PtSeS (space group P2_1/c); ML-r²SCAN+rVV10; shear-wave speed cs: 1.81 km/s
HfFeAu4 (space group C2/m); ML-r2SCAN; elastic constant C66: 67.2 GPa
Ac6Zn3Si2Ge4Au3 (space group P-6m2); ML-r2SCAN; K: 72 GPa
Na3Y3ZrS8 (space group R-3m); ML-r2SCAN; VB1–VB2 splitting: 0.001 eV
MoTl17S36 (space group P2/m); ML-r²SCAN+rVV10; elastic modulus: 33.0 GPa
Zr2SeS6 (space group C2/m); ML-r²SCAN and r²SCAN+rVV10; optical birefringence: 1.101
scandium monoselenide (space group R-3m); ML-r2SCAN; elastic modulus: 84 GPa
Mg2AuGe (space group P2_1/m); ML-r2SCAN; DOS at the Fermi level: 0.285 per eV per atom
K2NaPaTe4 (space group P2/m); ML-r²SCAN+rVV10 shifted to the HSE06 gap; birefringence Δn at long wavelengths: 0.34
YAgGa3 (space group I-4m2); ML-r2SCAN (remark: probably metallic, and in good metals electrons carry most of the heat); minimum lattice thermal conductivity: 0.780 W/m·K
ZrPd2Au (space group Pmmn); ML-r2SCAN; interband contribution to ε2 at 0.75 eV: 21.9
NaHfO(AsO4) (space group C2/c), temperature: 300 K; ML-r2SCAN; median mean free path (MFP) of heat-conducting phonons: 4.0 nm
Ge3O4(AsO4) (space group P-4); ML-r2SCAN; cell volume per atom: 15.3 Å³/atom
indium tellurate (space group P4_2/mnm); ML-r²SCAN shifted to the HSE06 gap; ordinary index no at 589 nm (E ⊥ c): 2.00
Pnnm FeP2(010) on Cmcm CaPtO3(110); ML-r²SCAN+rVV10; dipole potential step across the interface: -0.38 eV
Pd3LaSb2 (space group Cmcm); ML-r2SCAN; ħω_p (max): 3.80 eV